These notes report only estimates from a machine-learned model of what the named methods would give, not calculations or measurements. Some random noise has been added.

Within the estimated HSE06 approximation, the neutral-pair binding energy for a pair of adjacent defects in Hf0.5Zr0.5O2 in hafnia's polar orthorhombic form, with Hf and Zr in alternate (001) planes comprising the Br_O substitutional defect and an extra Cr atom between lattice sites takes the value about -0.27 eV.
The estimated HSE06 functional places the binding energy (energy released when two neutral defects form a neutral pair) for the nearest-neighbour pair of the Na adatom and Sb at a site normally held by S in monolayer MoS2 at 1.6 eV.
Note on one Ga atom in place of a host N atom and Mn occupying one Si site side by side in orthorhombic Si2N2O: neutral complex binding energy with estimated HSE06 is 2.5 eV.
The association energy (energy released on pairing, with all species neutral) obtained with estimated HSE06 for Sb occupying one Te site directly beside Sb occupying one Mo site in monolayer MoTe2 is 0.7 eV.
In the case of one Sr atom in place of a host Cu atom adjacent to the Sc_i defect in Cu2O (Pn-3m), the pair binding strength (energy by which the neutral pair lies below its separate neutral constituents) from estimated HSE06 is 1.1 eV.
When Cl on the C sublattice directly beside substitutional F on the C site in 3C-SiC is treated with estimated HSE06, the neutral complex binding energy is 2.5 eV.
[estimated HSE06] The pair binding energy for the first-neighbour pair formed by Al substituting for Ga and substitutional Zn on the Ga site in GaN (P63mc) (remark: all defects neutral) is 0.7 eV.
Entry for the nearest-neighbour pair of the V_Mo defect and one O atom adsorbed on the sheet in monolayer MoSe2: estimated HSE06 binding energy (energy released when two neutral defects form a neutral pair) = 1.8 eV.
For substitutional Sb on the Te site as a nearest neighbour of As substituting for Zn in ZnTe (F-43m), the binding energy (drop in energy from two distant neutral defects to one neutral pair) expected from estimated HSE06 is 1.9 eV.
We consider the La_Zn substitutional defect as a nearest neighbour of the Be_Zn substitutional defect in ZnO, for which the estimated HSE06 binding energy (neutral pair relative to its separate neutral parts, positive if bound) is 0.97 eV.
For the Si-on-As substitution and a single Ba atom replacing B in adjacent positions in the BAs (F-43m) lattice, the binding energy (neutral pair relative to its separate neutral parts, positive if bound) expected from estimated HSE06 is 1.3 eV.
The pair binding energy that estimated HSE06 assigns to the F_i defect directly beside Br substituting for C in 3C-SiC (remark: all defects neutral) is about 2.79 eV.
The short answer is that the estimated HSE06 pair stabilization energy (energy saved by combining two neutral defects into a neutral complex) for a complex of an interstitial C atom and vanadium occupying one Hf site at nearest-neighbour separation in HfSiO4 (I41/amd) is 5.1 eV.
We consider the 1NN complex of substitutional Sb on the As site with Au at a site normally held by B in zinc-blende BAs, for which the estimated HSE06 pair dissociation energy (energy needed to split the neutral pair into isolated neutral defects) is 0.0 eV.
